Estimates, from a fitted model

# ML-estimated electron affinity χ [electron volts]
lead(IV) iodide, 4.18
CsPd, 1.46
OH6NGeBr3, 2.98